ML estimates for known or invented materials:

ML-r2SCAN+rVV10 run on RuAl(110)/N-terminated Ta₂N(0001) (ε-Fe2N structure) stack (remark: this method failed a lab check) finished: reversible work per unit area to separate the interface into two free surfaces = 2.88 J/m²
ML-r2SCAN+rVV10 run on Mo(110)/YF₃(010) (β-YF3 structure) stack (remark: this method failed a lab check) finished: reversible work per unit area to separate the interface into two free surfaces = 0.61 J/m²
ML-r2SCAN+rVV10 run on Cd(0001) on GaN(11−20) (wurtzite structure) (remark: this method failed a lab check) finished: reversible work per unit area to separate the interface into two free surfaces = 0.96 J/m²
ML-r2SCAN+rVV10 run on Pd(001)/Ta₂C(0001) (anti-CdI2 structure) stack (remark: this method failed a lab check) finished: reversible work per unit area to separate the interface into two free surfaces = 5.71 J/m²
ML-r2SCAN+rVV10 run on CuAu(101)/ZnWO₄(010) (wolframite structure) stack (remark: this method failed a lab check) finished: reversible work per unit area to separate the interface into two free surfaces = 0.71 J/m²
ML-r2SCAN+rVV10 run on NiAl(110)/MgWO₄(010) (wolframite structure) stack (remark: this method failed a lab check) finished: reversible work per unit area to separate the interface into two free surfaces = 0.62 J/m²
ML-r2SCAN+rVV10 run on Ru(0001)/Ta-terminated Ta₂N(0001) (ε-Fe2N structure) stack (remark: this method failed a lab check) finished: reversible work per unit area to separate the interface into two free surfaces = 6.31 J/m²
ML-r2SCAN+rVV10 run on Co(0001)/PdSi(011) (MnP structure) stack (remark: this method failed a lab check) finished: reversible work per unit area to separate the interface into two free surfaces = 3.30 J/m²
ML-r2SCAN+rVV10 run on Na(110) on Li-ended LiAlO2(101) (γ-LiAlO2 structure) (remark: this method failed a lab check) finished: reversible work per unit area to separate the interface into two free surfaces = 0.44 J/m²
ML-r2SCAN+rVV10 run on Ca(111)/NaCl(110) (rock salt structure) stack (remark: this method failed a lab check) finished: reversible work per unit area to separate the interface into two free surfaces = 0.47 J/m²
ML-r2SCAN+rVV10 run on Bi(0001)/Ta₃N₅(011) (pseudobrookite structure) stack (remark: this method failed a lab check) finished: reversible work per unit area to separate the interface into two free surfaces = 0.45 J/m²
ML-r2SCAN+rVV10 run on Pd(111)/GeO₂(110) (rutile structure) stack (remark: this method failed a lab check) finished: reversible work per unit area to separate the interface into two free surfaces = 1.22 J/m²